Estimates for ideal, clean interfaces

We ran ML-predicted r2SCAN+rVV10 on tetragonal ZrAl3(101) on top of rock-salt HgPo(110) and found that its work per unit area to separate the interface into two free surfaces is 1.85 J/m^2.
We ran ML-predicted r2SCAN+rVV10 on P21/c SrNb2O6(011) on I4/mcm RbN3(100) and found that its work per unit area to separate the interface into two free surfaces is 0.65 J/m^2.